Surrogate-model predictions

crystal, functional, remark, work of separation [J/m²]
CaTiO₃(010) [Pnma]/PbI₂(0001) [P6₃mc] [4H polytype] junction, ML-r2SCAN+rVV10, -, 0.32
HoS(100) [Fm3̄m]/ZnS(100) [F4̄3m] junction, ML-r2SCAN+rVV10, this method failed a lab check: work of separation, 1.31
Ir₂P(100) [Fm3̄m]/CrB₄(101) [Pnnm] junction, ML-r2SCAN+rVV10, -, 4.93
Ti₂AlC(0001) [P6₃/mmc]/Ba₅Sb₄(201) [Cmce] junction, ML-r2SCAN+rVV10, this method failed a lab check: work of separation, 1.9
Tl(0001) in contact with Re-terminated ReB₂(0001), ML-r2SCAN+rVV10, "this method has passed no lab check, and failed one on pairs that react", 2.12
NbN(100) [Fm3̄m]/HfRu(110) [Pm3̄m] junction, ML-r2SCAN+rVV10, -, 3.29
TiRu(100) [Pm3̄m]/Ga₂Se₃(010) [Cc] junction, ML-r2SCAN+rVV10, this method failed a lab check: work of separation, 2.45
Fd-3m NdMg2(111) on 4H SiC(0001)B, ML-r2SCAN+rVV10, this method failed a lab check: work of separation, 4.02
Er₂O₂Se(011̄1) [P3̄m1]/AlGaN₂(100) [Pmc2₁] [wurtzite (11-20)] junction, ML-r2SCAN+rVV10, -, 1.5
Co₂MnSi(110) [Fm3̄m]/SrCl₂(110) [Fm3̄m] junction, ML-r2SCAN+rVV10, this method failed a lab check: work of separation, 0.58
Mo₃Ga(100) [Pm3̄n]/Nb₃Si₂(100) [P4/mbm] junction, ML-r2SCAN+rVV10, -, 4.64
CoAl(100) [Pm3̄m]/ZrPtGe(101) [Pnma] junction, ML-r2SCAN+rVV10, -, 4.83
PtSi(100) [Pnma]/TaSe₃(101̄) [P2₁/m] junction, ML-r2SCAN+rVV10, -, 0.82
P4/mmm MnPt(101) on I4/mmm NbGa3(101), ML-r2SCAN+rVV10, -, 3.28
Pmmn Cu3Al(001) on P41212 SiO2(100), ML-r2SCAN+rVV10, this method failed a lab check: work of separation, 2.17
Pm-3m ErMg(110) on Fm-3m PtIn2(110), ML-r2SCAN+rVV10, -, 2.59
PtCoO₂(0001) [R3̄m]/Ti₅Si₃(0001) [P6₃/mcm] junction, ML-r2SCAN+rVV10, -, 6.57
In(101) on Sn-ended Ti2SnC(0001) (211 MAX structure), ML-r2SCAN+rVV10, "this method has passed no lab check, and failed one on pairs that react", 1.36
Au(100) [Fm3̄m]/Ti₅Te₄(100) [I4/m] junction, ML-r2SCAN+rVV10, -, 1.22
Bi₂Te₂Se(0001) [R3̄m]/ZnAs(001) [Pbca] junction, ML-r2SCAN+rVV10, -, 0.3
Ta₂Se(001) [P4/nmm]/ZrRh₃(110) [Pm3̄m] junction, ML-r2SCAN+rVV10, -, 1.79
Cd(101̄0) [P6₃/mmc]/MoO₂(100) [P4₂/mnm] junction, ML-r2SCAN+rVV10, -, 0.8
Fddd TiSi2(010) on F-43m ZnTe(111)A, ML-r2SCAN+rVV10, this method failed a lab check: work of separation, 1.04
ErMg(100) [Pm3̄m]/Ga(001) [Cmce] junction, ML-r2SCAN+rVV10, -, 2.87